Task: estimate the ML-r²SCAN result for orthorhombic Ga₂Si₃Y₃ (Cmcm).
Answer: unscreened intraband plasma energy 3.0 eV

Task: estimate the ML-r²SCAN result for orthorhombic Co₅MnTi₆ (Immm).
Answer: unscreened intraband plasma energy 3.7 eV

Q: What does ML-r²SCAN give for orthorhombic AgCa₂CuGa₄ (Amm2)?
A: The unscreened intraband plasma energy is 4.6 eV.

Q: What does ML-r²SCAN give for tetragonal Al₂Ti₃Zn₂ (I4/mmm)?
A: The unscreened intraband plasma energy is 3.7 eV.

Q: What does ML-r²SCAN give for tetragonal Al₂AuLu (P4/mmm)?
A: The unscreened intraband plasma energy is 5.8 eV.

Q: What does ML-r²SCAN give for monoclinic Cd₂GeNi₂Rh₂Zr₂ (Cc)?
A: The unscreened intraband plasma energy is 2.8 eV.

Q: What does ML-r²SCAN give for orthorhombic AlCa₆La₃Sn₆ (Pmmm)?
A: The unscreened intraband plasma energy is 1.8 eV.

Q: What does ML-r²SCAN give for triclinic Ga₁₆GeNi₃Rh₃Ti₆ (P1)?
A: The unscreened intraband plasma energy is 2.3 eV.

Task: estimate the ML-r²SCAN result for tetragonal As₄HgN₅ (I4/m).
Answer: unscreened intraband plasma energy 3.1 eV

Q: What does ML-r²SCAN give for Na2ZnSi (P63/mmc)?
A: The unscreened intraband plasma energy is 1.7 eV.

Task: estimate the ML-r²SCAN result for orthorhombic Nb₆TiZn (Amm2).
Answer: unscreened intraband plasma energy 4.7 eV

Task: estimate the ML-r²SCAN result for orthorhombic Ag₃Au₃Pd₇Zn₅ (Pnma).
Answer: unscreened intraband plasma energy 5.2 eV

Task: estimate the ML-r²SCAN result for tetragonal ordered DyZn₂.₂₅Cd₀.₇₅Ir (I4mm).
Answer: unscreened intraband plasma energy 3.2 eV

Q: What does ML-r²SCAN give for hexagonal Ir₂NiSn₃ (P6̄m2)?
A: The unscreened intraband plasma energy is 5.6 eV.

Q: What does ML-r²SCAN give for tetragonal FeGe₂YZn (I4̄m2)?
A: The unscreened intraband plasma energy is 2.5 eV.

Task: estimate the ML-r²SCAN result for tetragonal AgBaCoGe₂ (I4̄m2).
Answer: unscreened intraband plasma energy 2.7 eV